Surrogate-model predictions

cubic aluminum phosphide (111)A covered by cubic HfRu(111) / ML-predicted r²SCAN+rVV10 (remark: this method failed a lab check: work of separation) / work of separation 3.6 J/m²
Rh(001) on HfC(001) (rock salt structure) / ML-predicted r²SCAN+rVV10 (remark: this method has passed no lab check, and failed one on pairs that react) / work of separation 3.87 J/m²
hexagonal aluminum nitride (112̄0) covered by rhombohedral LiPb(011̄2) / ML-predicted r²SCAN+rVV10 (remark: this method failed a lab check: work of separation) / work of separation 0.95 J/m²
rosiaite-type lead metaantimonate (112̄0) covered by tetragonal titanium hydride (101) / ML-predicted r²SCAN+rVV10 (remark: this method failed a lab check: work of separation) / work of separation 2.66 J/m²
Im-3m Li(100) on Pnma Ca2Sn(100) / ML-predicted r²SCAN+rVV10 (remark: this method failed a lab check: work of separation) / work of separation 0.97 J/m²
cubic BaMoO₃(111) covered by tetragonal Ta₂Ni(211) / ML-predicted r²SCAN+rVV10 / work of separation 3.58 J/m²
Fd-3m ScNi2(111) on P-3m1 Li2CeP2(0001) / ML-predicted r²SCAN+rVV10 (remark: this method failed a lab check: work of separation) / work of separation 1.93 J/m²
Fm-3m YH2(111) on I4/mmm WSi2(001) / ML-predicted r²SCAN+rVV10 / work of separation 2.57 J/m²
P6/mmm YB2(10-10) on P63/mmc TlInS2(10-12) / ML-predicted r²SCAN+rVV10 (remark: this method failed a lab check: work of separation) / work of separation 2.14 J/m²
CsCl-type TbZn(100) covered by orthorhombic copper germanide (001) / ML-predicted r²SCAN+rVV10 / work of separation 2.87 J/m²
cubic niobium monoxide (110) covered by hexagonal AuSn(101̄1) / ML-predicted r²SCAN+rVV10 / work of separation 1.96 J/m²
orthorhombic rhodium(III) sulfide (001) covered by cubic Laves phase YNi₂(110) / ML-predicted r²SCAN+rVV10 (remark: this method failed a lab check: work of separation) / work of separation 3.41 J/m²
cubic LaRu₂(100) covered by orthorhombic Ir₂Si(001) / ML-predicted r²SCAN+rVV10 / work of separation 3.79 J/m²
CuAu(101) in contact with tantalum disilicide (101̄1) / ML-predicted r²SCAN+rVV10 (remark: this method has passed no lab check, and failed one on pairs that react) / work of separation 2.75 J/m²
I4/mcm Nb5Ge3(110) on C2/c Ta6S(10-1) / ML-predicted r²SCAN+rVV10 / work of separation 3.96 J/m²
P4/mmm CoPt(001) on Fm-3m Cu(100) / ML-predicted r²SCAN+rVV10 / work of separation 3.6 J/m²
cubic cadmium telluride (110) covered by half-Heusler YNiSb(110) / ML-predicted r²SCAN+rVV10 / work of separation 1.56 J/m²
rhombohedral RbHoO₂(101̄4) covered by NaTl-type LiGa(111) / ML-predicted r²SCAN+rVV10 (remark: this method failed a lab check: work of separation) / work of separation 0.9 J/m²
P-3m1 PtSe2(0001) on Fd-3m Si(100) / ML-predicted r²SCAN+rVV10 (remark: this method failed a lab check: work of separation) / work of separation 1.03 J/m²
hexagonal tungsten mononitride (0001) covered by cubic iridium(110) / ML-predicted r²SCAN+rVV10 / work of separation 6.37 J/m²
cubic lithium sulfide (110) covered by tetragonal bismuth oxybromide (001) / ML-predicted r²SCAN+rVV10 / work of separation 0.31 J/m²
cerium(111) in contact with yttrium orthovanadate (110) / ML-predicted r²SCAN+rVV10 (remark: this method failed a lab check: a work of adhesion's change between two substrates) / work of separation 1.92 J/m²
Cmcm Pd3S(001) on I-42d CuAlS2(110) / ML-predicted r²SCAN+rVV10 (remark: this method failed a lab check: work of separation) / work of separation 1.29 J/m²
cubic manganese sulfide (100) covered by cubic Laves phase HfMo₂(110) / ML-predicted r²SCAN+rVV10 (remark: this method failed a lab check: work of separation) / work of separation 2.46 J/m²
TiAl(101) on VB(101) (CrB structure) / ML-predicted r²SCAN+rVV10 (remark: this method has passed no lab check, and failed one on pairs that react) / work of separation 4 J/m²
silicon carbide (110) (F4̄3m) covered by cubic barium fluoride (110) / ML-predicted r²SCAN+rVV10 / work of separation 1.32 J/m²
zircon-type hafnium silicate (101) covered by tetragonal dizirconium silicide (101) / ML-predicted r²SCAN+rVV10 (remark: this method failed a lab check: work of separation) / work of separation 2.4 J/m²
tetragonal hafnium oxide (001) covered by cubic lanthanum antimonide (100) / ML-predicted r²SCAN+rVV10 (remark: this method failed a lab check: work of separation) / work of separation 0.89 J/m²
I4/mmm WSi2(101) on P-3m1 TiSe2(0001) / ML-predicted r²SCAN+rVV10 / work of separation 0.7 J/m²
cubic aluminum arsenide (110) covered by cubic chromium nitride (100) / ML-predicted r²SCAN+rVV10 / work of separation 0.96 J/m²
La(001) on Ni2B(101) (CuAl2 structure) / ML-predicted r²SCAN+rVV10 (remark: this method has passed no lab check, and failed one on pairs that react) / work of separation 3.46 J/m²
Pm-3m NdCd(100) on Pm-3m LaPb3(100) / ML-predicted r²SCAN+rVV10 / work of separation 1.94 J/m²